Approximate values from a learned model:

YGeNbO6 (space group P21/c) by ML-r²SCAN => predicted direct band gap 3.96 eV
SiTa6N4I8F6 (space group Cmmm, No. 65) by ML-HSE06 => predicted direct band gap 1.09 eV
SnBi2AsO7F (space group Pc, No. 7) by ML-r²SCAN+rVV10 => predicted direct band gap 3.15 eV
C8H2I3NO4Pb (space group P31) by ML-HSE06 => predicted direct band gap 3.38 eV
Rb3TiF7 (space group P4/mbm, No. 127) by ML-r²SCAN => predicted direct band gap 3.48 eV
Fe2Ge2H20C14O17 (space group Cm, No. 8) by ML-r²SCAN+rVV10 => predicted direct band gap 1.51 eV
Gd15BiO24 (space group R3, No. 146) by ML-HSE06 => predicted direct band gap 4.43 eV
BaSr2CdSe4 (space group Cmcm) by ML-r²SCAN+rVV10 => predicted direct band gap 2.30 eV